Surrogate-model predictions

crystal & theory & remark & ideal work of separation (W$_{sep}$) [J m-2] \\
\hline
Pm-3m HoMg(100) on Pnma Ir3Si4(100) & ML-predicted r²SCAN+rVV10 & - & 3.9 \\
orthorhombic Mo$_2$C(111) on top of monoclinic Zn$_3$Mo$_2$O$_9$(101) & ML-predicted r²SCAN+rVV10 & this method failed a lab check: work of separation & 2 \\
bct In(101) on top of hexagonal Ta$_4$AlC$_3$(0001) & ML-predicted r²SCAN+rVV10 & - & 3 \\
trigonal PtSe$_2$(0001) on top of rhombohedral MgAl$_2$Se$_4$(0001) & ML-predicted r²SCAN+rVV10 & this method failed a lab check: work of separation & 0.3 \\
cubic Cu$_3$Au(110) on top of orthorhombic Ba$_2$ZnSb$_2$(011) & ML-predicted r²SCAN+rVV10 & this method failed a lab check: work of separation & 1.8 \\
Pm-3m LiTl(100) on P63/mmc WB2(0001) & ML-predicted r²SCAN+rVV10 & - & 2.5 \\
F-43m GaAs(111)B on P63/mmc MoSe2(0001) & ML-predicted r²SCAN+rVV10 & - & 0.3 \\
cubic NdB$_6$(111) on top of MgCu2-type YNi$_2$(111) & ML-predicted r²SCAN+rVV10 & - & 2.7 \\